| compound | space group | functional | remark | result |
|---|---|---|---|---|
| SiP4S8 | #216 | ML-DD-r2SCANH with spin-orbit coupling | - | predicted VBM–CBM gap 1.55 eV |
| tetragonal YSi2 (001)/cubic GaP (100) junction | - | ML-r2SCAN+rVV10 | this method failed a lab check | work of separation W_sep 2.14 J m-2 |